According to an ML model of the study of a defect (r2SCAN+rVV10, against HSE06's band edges), interstitial H in Bi8Se9S3 [P-1] (remark: further charges may be stable) has a defect's formation energy in mid-gap, under the growth that favours it of 0.62 eV.
At the ML-r2SCAN with HSE06 band edges level, Mg on Sn's site in Cu2MgSnSe4 [I-42m] (in the growth that favours it most) (remark: further charges may be stable) shows a formation energy with Fermi level in mid gap of 1.54 eV.
According to ML-r2SCAN with HSE06 band edges, the O self-interstitial (O_i) in orthorhombic gallium vanadate (GaVO4) [Cmcm] (at the allowed chemical potentials that minimize its formation energy) (remark: further charges may be stable) has a formation energy with Fermi level in mid gap of 3.17 eV.
According to ML-r2SCAN with HSE06 band edges, interstitial H in Ba2In2O5 [Ima2] (in the growth that favours it most) (remark: further charges may be stable) has a formation energy with Fermi level in mid gap of 0.21 eV.
According to an ML model of the study of a defect (r2SCAN, against HSE06's band edges), an interstitial He atom (He_i) in monoclinic ordered BeSnAs0.5P1.5 [C2] (remark: further charges may be stable) has a defect's formation energy in mid-gap, under the growth that favours it of 1.87 eV.
At the ML model of the study of a defect (r2SCAN+rVV10, against HSE06's band edges) level, an interstitial H atom (H_i) in tetragonal ordered In0.5Ga0.5Sb [P-4m2] (remark: further charges may be stable) shows a defect's formation energy in mid-gap, under the growth that favours it of 1.80 eV.
According to ML-r2SCAN with HSE06 band edges, Cu on the Zn site (CuZn) in tetragonal ordered Mg0.4Zn0.6Se0.2S0.8 [I-4m2] (at the allowed chemical potentials that minimize its formation energy) (remark: further charges may be stable) has a formation energy with Fermi level in mid gap of 0.25 eV.
According to ML-r2SCAN with HSE06 band edges, Li on the Zn site (LiZn) in monoclinic ZnCaSi2O6 [C2/c] (at the allowed chemical potentials that minimize its formation energy) (remark: further charges may be stable) has a formation energy with Fermi level in mid gap of -0.14 eV.